ML-r²SCAN gives BaCu2Si2Rh in P-31m a bare plasma frequency ω_pl of 4.67 eV.
ML-r²SCAN gives a single strontium impurity atom in elemental tin (Sn) in I41/amd a heat of solution with respect to the pure elemental solute of -1.18 eV.